Learned estimates of DFT results (not first-principles results).

ML-r²SCAN+rVV10 shifted to the HSE06 gap run on Zn₃HgTe₃P₄Se₉ (P2₁/m) finished: direct absorption onset at α = 1 μm⁻¹ = 1.98 eV